Predictions of a model fitted to DFT for real and hypothetical materials:

Calculations on amorphous Sb–Se (14 at.% Sb and 86 at.% Se) with an ML model of a learned potential yield a mass density of 4.53 g/cc.

Calculations on the Fe3Ga7N10 (11-20) surface (#160) with ML-r2SCAN yield an ionization energy of 4.97 eV.

Calculations on the (10-12) surface of BaSe (P6222) with ML-r2SCAN+rVV10 yield an ionization energy of 4.11 eV.

Calculations on CsAg2TcBr8 (Amm2) with ML-HSE06 yield a predicted electronic band gap of 0.00 eV.

Calculations on monolayer GeS on In(001) with ML-r2SCAN+rVV10 with HSE06 band edges (remark: this method failed a lab check) yield an n-SBH of 0.85 eV.

With ML-r2SCAN, we obtain for RbBe2F5 (#5) (temperature: 300 K) an isotopically pure κph of 1.35 W/m·K.

Calculations on NiIr2 (#164) with ML-r2SCAN yield a Drude plasma energy ħΩ_p of 7.22 eV.

With ML-r2SCAN with HSE06 band edges, we obtain for a Zr3Cu4Si2/CdTe(001) Schottky junction (remark: this method failed a lab check) an n-SBH of 0.44 eV.

Calculations on Sr5As2O2 (P4/mmm) with ML-r2SCAN+rVV10 yield an isotropic average of the lattice thermal conductivity tensor at 300 K without isotopic disorder (phonon Boltzmann equation, r2SCAN meta-GGA) of 2.20 W/m·K.

With an ML model of a dielectric-dependent hybrid + spin-orbit coupling, we obtain for the NaSbO3/SrSnO3 heterojunction on a (001) LSAT substrate (remark: this method failed a lab check) a CBO (second layer relative to the first layer) of 1.38 eV.

With ML-r2SCAN+rVV10, we obtain for PdC8O2N2H10I2 (#2) an effective mass of electrons of 4.4 m_e.

Calculations on NbSe2/1L-MoSSe (Se side down) with ML-r2SCAN+rVV10 yield an unrelaxed work of separation W_sep of 0.32 J/m2.

With ML-r2SCAN+D3, we obtain for amorphous Ge41Sb5Te54 (remark: a learned potential made the glass) an E_form of 0.05 eV per atom.

With ML-r2SCAN+U, we obtain for the Ni3OF5 (130) surface (#31) (from the bulk band edges) an ionization energy of 6.93 eV.

With ML-r2SCAN, we obtain for CsTcO4 (I41/a) (remark: without LO-TO splitting) a highest phonon wavenumber at q = 0 (without LO–TO splitting) of 964 1/cm.

Calculations on CdGa4As2P2Se (#8) with ML-r2SCAN+rVV10 yield a predicted electronic band gap of 1.22 eV.

Calculations on the CuAlP2S6 (10-11) surface (#146) with ML-r2SCAN yield an E_ads of OH (r2SCAN) of 0.46 eV.

Calculations on a film of Rb2HgO2(001) on InGaN2(100) [wurtzite (11-20)] with ML-r2SCAN+rVV10 with HSE06 band edges yield a VBO (film relative to the substrate) of -1.72 eV.

With ML-r2SCAN+rVV10 with HSE06 band edges, we obtain for Pd4Se(100)/cubic GeTe(111) (remark: this method failed a lab check) an n-SBH of 0.37 eV.

Calculations on amorphous TaAlOx (Ta:Al = 58:42) with ML-r2SCAN+rVV10 (remark: a learned potential made the glass) yield an E of 104 GPa.

With ML-r2SCAN with HSE06 band edges, we obtain for a LaSn3/6H-SiC(000-1) Schottky junction (remark: this method failed a lab check) an n-SBH of 2.27 eV.

With ML-r2SCAN, we obtain for Sc3Ru deposited on a-SiO2 (remark: a learned potential made the glass) an unrelaxed work of separation of 3.08 J/m2.

Calculations on amorphous HfBZnOx (Hf:B:Zn = 65:29:6) with ML-r2SCAN (remark: a learned potential made the glass) yield a static dielectric constant of 14.4.

Calculations on TaSi2(0001)/NaBr(100) with ML-r2SCAN+rVV10 with HSE06 band edges (remark: this method failed a lab check) yield an n-SBH of 1.64 eV.

With ML-r2SCAN+rVV10, we obtain for a film of BaCu2O2(001) on ZrGeO4(112) (remark: this method failed a lab check) an ideal work of separation (W_sep) of 1.59 J/m2.

Calculations on the (0001) surface of Na3Pa9Ni10P14 (P321) with an ML model of the study of adsorption in HSE06+D4 (starting from r2SCAN's structures) yield a ΔE_ads(OH) at the HSE06-D4 level of -1.01 eV.

With ML-HSE06, we obtain for Ti3Mn2Nb10Se12S8 (#99) a predicted electronic band gap of 0.00 eV.

Calculations on the BiY3Te6 (0001) surface (#166) (from the bulk band edges) with ML-r2SCAN+rVV10 yield an ionization energy of 5.69 eV.

Calculations on Ca3PuO6 (#148) with ML-r2SCAN+U yield a static dielectric constant of 11.3.

With an ML model of a learned potential, we obtain for amorphous Si-Al-Ta-O-N (cation ratio Si:Al:Ta = 77:14:9, N/(N+O) = 0.1) a mass density of 2.84 g/cc.

Calculations on Ca24H20Br2N2O4 (P-1) with ML-r2SCAN+rVV10 yield a bulk elastic modulus of 43.2 GPa.

Calculations on a neutral sulfur monovacancy (V_S) in Na3SbS4 (#114) (μ_S at the S-rich limit) with ML-r2SCAN+rVV10 yield a formation energy E_f of 0.92 eV.